| Formula | Space group | Method | Incompressibility [GPa] |
|---|---|---|---|
| InRhVO6 | P42nm | ML-r2SCAN | 218 |
| Sc16SiSn7Sb8 | C2/m | ML-r²SCAN+rVV10 | 71 |
| BaSnSb2S6 | P63/mmc | ML-r2SCAN | 34.0 |
| Sm2ZrFe4Si4 | Immm | ML-r2SCAN | 114 |